Predictions of a model fitted to DFT for possibly hypothetical materials (not calculations):

crystal  symmetry  case  theory  ionization energy [eV]
Pb2O3  R-3  (11-20) surface, from the bulk band edges  ML-r²SCAN  5.57
ZnGa2P2S  Pmn21, orthorhombic  (210) slab, from the bulk band edges  ML-r2SCAN+rVV10  5.64
gadolinium pyrogermanate  C2/m, monoclinic  (010) slab, from the bulk band edges  ML-r²SCAN  5.73
Ca2Pd(PO4)2  Fdd2, orthorhombic  (210) slab, from the bulk band edges  ML-r²SCAN  6.52
AgCoS2  R-3m, rhombohedral  (01-12) slab, from the bulk band edges  ML-r²SCAN  5.57
ordered Ba0.5Sr0.5PtO3  Pmmn, orthorhombic  (113) slab, from the bulk band edges  ML-r²SCAN  5.14
BiCuF6  C2/m, monoclinic  (100) slab, from the bulk band edges  ML-r2SCAN+U  8.52
K2Li2TiO4  P21/c  (10-1) surface, from the bulk band edges  ML-HSE  5.16
Cs4Mo2O6S2·3H2O  C2/c  (001) surface, from the bulk band edges  ML-HSE  6.31
MgTiN2  R-3m  (11-20) surface, from the bulk band edges  ML-HSE  4.49
SnTaNbO6  Cc, monoclinic  (021) slab, from the bulk band edges  ML-r²SCAN  6.66
Be3Ge2SiAs6  I-42d, tetragonal  (100) slab, from the bulk band edges  ML-HSE  5.36
CuScCr2O8·2H2O  P-1, triclinic  (01-1) slab, from the bulk band edges  ML-r²SCAN  6.38
C7H14O2Cl2  P1  (010) surface, from the bulk band edges  ML-HSE  6.78
CuAl3P2Se2  P41  (120) surface, from the bulk band edges  ML-HSE  5.77
NaSbSeS  R3m  (11-20) surface, from the bulk band edges  ML-r2SCAN+rVV10  4.64